Machine-learning estimates, not calculations

ML-predicted r2SCAN gives diffusion of interstitial Cr in monoclinic HfO2 (hafnium oxide) (P2_1/c) (monoclinic, 2+ charge state) a migration barrier of 2.82 eV.
ML-predicted HSE06 predicts that C-vacancy-assisted migration of C-site O in cubic SiC (F-43m) (3C, 1+ charge state) has a migration barrier of 4.54 eV.